ML-r²SCAN with HSE06's shift gives melt-quenched amorphous Ta-Zr-O (cation ratio Ta:Zr = 66:34) (remark: a learned potential made the glass; this method failed a lab check) an estimated Tauc gap of 4.73 eV.

ML-r²SCAN with HSE06's shift gives melt-quenched amorphous Ti-Hf-B-O (cation ratio Ti:Hf:B = 73:19:8) (remark: a learned potential made the glass; this method failed a lab check) an estimated Tauc gap of 4.09 eV.

ML-r²SCAN with HSE06's shift predicts that melt-quenched amorphous Se-Te (32 at.% Te, balance Se) (remark: a learned potential made the glass; this method failed a lab check) has an estimated Tauc gap of 0.92 eV.

ML-r²SCAN with HSE06's shift predicts that amorphous Si59Fe33B8 oxynitride with 16% N (remark: a learned potential made the glass; this method failed a lab check) has an estimated Tauc gap of 4.42 eV.

ML-r²SCAN with HSE06's shift predicts that melt-quenched amorphous S-P-Sb (13 at.% P and 7 at.% Sb, balance S) (remark: a learned potential made the glass; this method failed a lab check) has an estimated Tauc gap of 2.23 eV.

ML-r²SCAN with HSE06's shift gives melt-quenched amorphous Si27.4Zr10.6Ca2.9O19.5N39.6 (remark: a learned potential made the glass; this method failed a lab check) an estimated Tauc gap of 3.57 eV.

ML-r²SCAN with HSE06's shift gives amorphous Si76Sr13B11 oxide (remark: a learned potential made the glass; this method failed a lab check) an estimated Tauc gap of 6.92 eV.

ML-r²SCAN with HSE06's shift gives melt-quenched amorphous Ca-Si-Al-O (cation ratio Ca:Si:Al = 62:19:19) (remark: a learned potential made the glass; this method failed a lab check) an estimated Tauc gap of 5.45 eV.

ML-r²SCAN with HSE06's shift gives melt-quenched amorphous Te-Al-Ge-Se (20 at.% Al, 13 at.% Ge and 11 at.% Se, balance Te) (remark: a learned potential made the glass; this method failed a lab check) an estimated Tauc gap of 0.84 eV.

ML-r²SCAN with HSE06's shift predicts that melt-quenched amorphous P-Te-As-Se (31 at.% Te, 19 at.% As and 15 at.% Se, balance P) (remark: a learned potential made the glass; this method failed a lab check) has an estimated Tauc gap of 0.79 eV.

ML-r²SCAN with HSE06's shift predicts that melt-quenched amorphous Ge-W-Se-As (23 at.% W, 20 at.% Se and 12 at.% As, balance Ge) (remark: a learned potential made the glass; this method failed a lab check) has an estimated Tauc gap of 1.22 eV.

ML-r²SCAN with HSE06's shift predicts that melt-quenched amorphous S-Te-Si-Ge (28 at.% Te, 23 at.% Si and 13 at.% Ge, balance S) (remark: a learned potential made the glass; this method failed a lab check) has an estimated Tauc gap of 1.22 eV.

ML-r²SCAN with HSE06's shift predicts that melt-quenched amorphous Te-Hf-P-Si (30 at.% Hf, 11 at.% P and 10 at.% Si, balance Te) (remark: a learned potential made the glass; this method failed a lab check) has an estimated Tauc gap of 1.44 eV.

ML-r²SCAN with HSE06's shift predicts that melt-quenched amorphous Sn-Ge-Zn-O (cation ratio Sn:Ge:Zn = 56:40:4) (remark: a learned potential made the glass; this method failed a lab check) has an estimated Tauc gap of 2.67 eV.

ML-r²SCAN with HSE06's shift gives amorphous Zn24W5Ge7Se64 (remark: a learned potential made the glass; this method failed a lab check) an estimated Tauc gap of 1.56 eV.

ML-r²SCAN with HSE06's shift gives melt-quenched amorphous Te-Sb-Ge (28 at.% Sb and 18 at.% Ge, balance Te) (remark: a learned potential made the glass; this method failed a lab check) an estimated Tauc gap of 0.55 eV.

ML-r²SCAN with HSE06's shift gives melt-quenched amorphous Se-Ge-Y (20 at.% Ge and 9 at.% Y, balance Se) (remark: a learned potential made the glass; this method failed a lab check) an estimated Tauc gap of 1.79 eV.

ML-r²SCAN with HSE06's shift predicts that amorphous As18Zr66Se16 (remark: a learned potential made the glass; this method failed a lab check) has an estimated Tauc gap of 2.80 eV.

ML-r²SCAN with HSE06's shift predicts that melt-quenched amorphous B-Te-La-O (cation ratio B:Te:La = 48:36:16) (remark: a learned potential made the glass; this method failed a lab check) has an estimated Tauc gap of 4.07 eV.

ML-r²SCAN with HSE06's shift predicts that melt-quenched amorphous Si-Mg-Sr-O (cation ratio Si:Mg:Sr = 77:12:11) (remark: a learned potential made the glass; this method failed a lab check) has an estimated Tauc gap of 6.65 eV.

ML-r²SCAN with HSE06's shift predicts that melt-quenched amorphous Sr26.3Si19O35.6N19.2 (remark: a learned potential made the glass; this method failed a lab check) has an estimated Tauc gap of 3.81 eV.

ML-r²SCAN with HSE06's shift gives melt-quenched amorphous Li-Ta-Si-O (cation ratio Li:Ta:Si = 54:36:10) (remark: a learned potential made the glass; this method failed a lab check) an estimated Tauc gap of 4.95 eV.

ML-r²SCAN with HSE06's shift gives amorphous As30Si70 (remark: a learned potential made the glass; this method failed a lab check) an estimated Tauc gap of 1.34 eV.

ML-r²SCAN with HSE06's shift gives melt-quenched amorphous Y-Ba-K-O (cation ratio Y:Ba:K = 48:48:4) (remark: a learned potential made the glass; this method failed a lab check) an estimated Tauc gap of 4.25 eV.

ML-r²SCAN with HSE06's shift gives melt-quenched amorphous Nb-Si-Ti-O (cation ratio Nb:Si:Ti = 35:34:31) (remark: a learned potential made the glass; this method failed a lab check) an estimated Tauc gap of 4.35 eV.

ML-r²SCAN with HSE06's shift gives melt-quenched amorphous Zr-Ta-Si-O (cation ratio Zr:Ta:Si = 90:5:5) (remark: a learned potential made the glass; this method failed a lab check) an estimated Tauc gap of 5.03 eV.

ML-r²SCAN with HSE06's shift gives melt-quenched amorphous Te-P-B-Se (23 at.% P, 20 at.% B and 7 at.% Se, balance Te) (remark: a learned potential made the glass; this method failed a lab check) an estimated Tauc gap of 0.87 eV.

ML-r²SCAN with HSE06's shift gives amorphous Si56Y18Zr15Al11 oxynitride with 18% N (remark: a learned potential made the glass; this method failed a lab check) an estimated Tauc gap of 4.58 eV.

ML-r²SCAN with HSE06's shift predicts that melt-quenched amorphous Si25.1B14.8O35.5N24.6 (remark: a learned potential made the glass; this method failed a lab check) has an estimated Tauc gap of 5.24 eV.

ML-r²SCAN with HSE06's shift gives melt-quenched amorphous La38Al1.2Si1.2O56N3.6 (remark: a learned potential made the glass; this method failed a lab check) an estimated Tauc gap of 3.64 eV.

ML-r²SCAN with HSE06's shift gives melt-quenched amorphous Bi-Pb-Si-O (cation ratio Bi:Pb:Si = 52:28:20) (remark: a learned potential made the glass; this method failed a lab check) an estimated Tauc gap of 3.34 eV.

ML-r²SCAN with HSE06's shift gives melt-quenched amorphous Hf-Ta-Lu-O (cation ratio Hf:Ta:Lu = 64:20:16) (remark: a learned potential made the glass; this method failed a lab check) an estimated Tauc gap of 5.03 eV.